Neural-network predictions for known or invented materials (not simulated directly).

Calculations on a Si-on-O substitution in Sr₆TiO₈ [Fm3̄m, no. 225] (at the defect's most favorable μ limit) with ML-r2SCAN with HSE06 band edges (remark: further charges may be stable) yield a midgap formation energy of 1.49 eV.

With ML-r2SCAN+rVV10, we obtain for Y₂ReO₅ [P4/n, no. 85] an estimated band gap of 1.12 eV.

Calculations on F migration by the vacancy mechanism in Rb2CaMgF6 [P4/mbm] (charge: 1, path: the easiest) with ML-HSE06 on a learned potential's paths yield a migration energy of 0.28 eV.

With ML-r2SCAN, we obtain for tungsten containing dissolved tantalum at 850 kelvin a Gibbs energy of GB segregation of -0.19 eV.

Calculations on a neutral O monovacancy in PdMn₂O₆ [P4₂/mnm, no. 136] (O-rich chemical potentials) with ML-r2SCAN yield a formation enthalpy of 2.18 eV.

With ML-r2SCAN, we obtain for K2Li2Zn3S5 [I-4] a hole mass of 1.43 mₑ.

Calculations on glassy C₃₇B₃₆Al₂₇ (mass density 2.709 g cm⁻³) with ML-r2SCAN+rVV10 (remark: a learned potential made the glass) yield a modulus of elasticity of 303 GPa.

Calculations on ScPd₅Ga₂ [I4/mmm, no. 139] with ML-r2SCAN yield a heat of formation of -0.77 eV per atom.

With ML-r2SCAN with HSE06 band edges, we obtain for the H interstitial in CdS [Fm3̄m, no. 225] (remark: further charges may be stable) a trap level Et − Ev (+1/0) of 1.23 eV.

With ML-r2SCAN+D3, we obtain for glassy Ge₁₅Ga₃₀S₄₉Se₆ (remark: a learned potential made the glass) an estimated E_gap (excl. tail states) of 2.20 eV.

With ML-r2SCAN+rVV10, we obtain for Sb and S on each other's sites in Sb2S3 [Pnma] (charge: 0) an antisite pair formation energy (nearby sites) of 2.43 eV.

With ML-PBEsol, we obtain for CaAs [Fm3̄m, no. 225] a B0 of 49.0 GPa.

With ML-r2SCAN, we obtain for the largely disordered BeHf/a-ZrO₂ interface (remark: a learned potential made the glass; this method failed a lab check) an effective workfunction Φ_eff of 3.61 eV.

Calculations on Rb2In2SeS3O16 [R-3] with ML-HSE06 yield an estimated band gap of 5.07 eV.

Calculations on CdIn₂Se₄ [I4̄, no. 82] with ML-r2SCAN yield an electronic dielectric permittivity εel (r2SCAN meta-GGA) of 6.65.

With ML-r2SCAN, we obtain for TiZnPoSb2O10 [Cc] a high-frequency dielectric constant of 5.15.

With ML-r2SCAN+rVV10, we obtain for glassy Sb₉Si₁₁Te₆₆S₁₄ (remark: a learned potential made the glass) a modulus of elasticity of 18.0 GPa.

Calculations on glassy Ge₂₄As₁₃Se₆₃ with an ML model of a learned potential yield a density ρ of 4.03 g cm⁻³.

Calculations on glassy 39.9Nb₂O₅–36.4SiO₂–23.8ZrO₂ (mol%) with ML-r2SCAN+rVV10 (remark: a learned potential made the glass) yield a formation energy per atom of -2.99 eV per atom.

Calculations on Na8Ga2SnO9 [Cmc21] with ML-r2SCAN yield a heat of formation of -1.83 eV per atom.

With ML-r2SCAN, we obtain for Ge₁₁S₁₄ [Amm2, no. 38] a hole mass of 0.94 mₑ.

With ML-r2SCAN, we obtain for amorphous Ni80W20 oxide (remark: a learned potential made the glass) a static dielectric constant ε0 of 11.9.

With ML-r2SCAN, we obtain for Cu₅Ge₂ [R3̄m, no. 166] a shear modulus of 28.4 GPa.

With ML-r2SCAN, we obtain for BeB₂ON₂ [P3m1, no. 156] an electronic dielectric permittivity εel (r2SCAN meta-GGA) of 4.08.

Calculations on TiNiIrZn(100) [F4̄3m, no. 216] with ML-r2SCAN yield a WF of 4.28 eV.

With ML-r2SCAN, we obtain for Ba₄Y₁₂Ti₄Ga₉Sn₃ [R3m, no. 160] an estimated band gap of 0.00 eV.

With ML-r2SCAN, we obtain for Ca3Ti on amorphous Al2O3 (remark: a learned potential made the glass) an unrelaxed work of adhesion of 3.02 J m-2.

Calculations on YNb3C3 [P-31m] with ML-r2SCAN yield an ωp of 2.94 eV.

With ML-r2SCAN+rVV10, we obtain for PdTe₄(102̄) [P2₁/c, no. 14] a WF of 4.81 eV.

Calculations on Sr₃BiN (110) with a Li (100) overlayer with ML-r2SCAN+rVV10 (remark: this method failed a lab check) yield a W_sep of 0.81 J m-2.

With ML-r2SCAN+rVV10, we obtain for Sr₄As₂O (001) with a HfO₂ (010) [Pbca] overlayer (remark: this method failed a lab check) a W_sep of 1.41 J m-2.

With ML-r2SCAN+rVV10, we obtain for amorphous As20Ge30Si50 (remark: a learned potential made the glass) a density ρ of 4.22 g cm⁻³.